{"formula": "Ag₂CdSiTe₂Se₂", "sg": "Fmm2, orthorhombic", "case": "Al_Si", "xc": "ML-r²SCAN+rVV10 with HSE06 band edges", "remark": "further charges may be stable", "(0/-) thermodynamic transition level above the valence band edge [eV]": 0.04}
{"formula": "single-layer PtSe₂ in contact with Ag(110)", "xc": "ML-r²SCAN+rVV10", "Wad (unrelaxed) [J/m^2]": 0.93}
{"formula": "RbLaW2O8", "sg": "C2/m", "xc": "ML-DFT-HSE06", "predicted band gap [eV]": 5.30}
{"formula": "YOF", "sg": "Pnma", "xc": "ML-r²SCAN+rVV10", "bulk modulus B [GPa]": 139}
{"formula": "a-Al₂O₃ covered by crystalline Ca₃Zn", "xc": "ML-DFT-r2SCAN", "remark": "a learned potential made the glass", "W_sep (unrelaxed) [J/m^2]": 3.00}
{"formula": "Gd₆TeO₁₂", "sg": "R3̄, rhombohedral", "case": "Gd and Te on each other's sites, charge: 0", "xc": "ML-DFT-r2SCAN", "energy required to interchange two atoms on nearby lattice sites [eV]": 3.00}
{"formula": "crystalline Ir3W on amorphous ZrO2 with 4.5 O/nm² between them", "xc": "ML-DFT-r2SCAN", "remark": "a learned potential made the glass", "W_sep (unrelaxed) [J/m^2]": 2.73}
{"formula": "HfZr₃O", "sg": "Pm3̄m, cubic", "xc": "ML-DFT-r2SCAN", "elastic shear modulus [GPa]": 73}
{"formula": "Ge(111)–TaRu interface", "xc": "ML-DFT-r2SCAN", "interfacial energy [J/m^2]": 0.30}
{"formula": "a-Al₂O₃ covered by crystalline Ta₃YN₄, with 4.5 O/nm² at the interface", "xc": "ML-DFT-r2SCAN", "remark": "a learned potential made the glass", "W_sep (unrelaxed) [J/m^2]": 4.07}
{"formula": "Be₅Ge₂Si₃N₁₀", "sg": "Pna2₁, orthorhombic", "case": "neutral V_N, N-rich", "xc": "ML-DFT-r2SCAN", "formation enthalpy [eV]": 4.68}
{"formula": "CePd₂Si₂", "sg": "I4/mmm, tetragonal", "xc": "ML-DFT-r2SCAN", "enthalpy of formation [eV per atom]": -0.94}
{"formula": "MgNb3C4", "sg": "Pm-3", "xc": "ML-DFT-r2SCAN", "enthalpy of formation [eV per atom]": -0.35}
{"formula": "TiCo6Sn6", "sg": "P6/mmm", "xc": "ML-DFT-r2SCAN", "Drude plasma frequency [eV]": 2.13}
{"formula": "AlTe bilayer", "xc": "ML-r²SCAN+rVV10", "remark": "this method failed a lab check", "work of adhesion (Wad) [J/m^2]": 0.215}
{"formula": "TlW₂O₆", "sg": "P3̄1m, trigonal", "xc": "ML-r²SCAN+rVV10, from the Fermi surface", "directionally averaged Drude plasma energy [eV]": 2.01}
{"formula": "Mg₃Al₂Sb₄(110) slab", "sg": "C2/c, monoclinic", "xc": "ML-DFT-r2SCAN", "surface energy γ [J/m^2]": 0.47}
{"formula": "single-layer ZrSe₂ in contact with Au(110)", "xc": "ML-r²SCAN+rVV10 with HSE06 band edges", "remark": "this method failed a lab check", "n-type SBH [eV]": 0.26}
{"formula": "AgAsS3", "sg": "Pnma", "xc": "ML-r²SCAN+rVV10", "effective mass of electrons [m_0]": 1.02}
{"formula": "RhIr3ZnB3", "sg": "Pmmm", "xc": "ML-DFT-r2SCAN", "elastic shear modulus [GPa]": 95}
{"formula": "P213 FeSi(100) on P42/mnm GeO2(110)", "xc": "ML-r²SCAN+rVV10 with HSE06 band edges", "valence band step from the substrate to the film [eV]": 2.64}
{"formula": "KTaTi₄Bi₇", "sg": "P2₁2₁2₁, orthorhombic", "xc": "ML-r²SCAN+rVV10", "Drude plasma frequency [eV]": 2.23}
{"formula": "ScSbO₄", "sg": "Pnc2, orthorhombic", "case": "Oᵢ, in the growth that favours it most", "xc": "ML-r²SCAN with HSE06 band edges", "remark": "further charges may be stable", "formation energy for EF in the middle of the band gap [eV]": 3.42}
{"formula": "TaV2O6N", "sg": "Pa-3", "case": "N migration by the vacancy mechanism, charge: 1, path: the easiest", "xc": "ML-HSE06 on a learned potential's paths", "migration energy ΔEm [eV]": 1.92}